Estimates for ideal, clean interfaces

Q: What does estimated r2SCAN+rVV10 give for LuIr2(111) (Fd-3m) grown on B6O(0001) (R-3m) (remark: this method failed a lab check: work of separation)?
A: The work of separation is 4.8 J/m².

Task: estimate the estimated r2SCAN+rVV10 result for Pd4S(001) (P-421c) grown on Sr2Sn(100) (Pnma) (remark: this method failed a lab check: work of separation).
Answer: work of separation 2.8 J/m²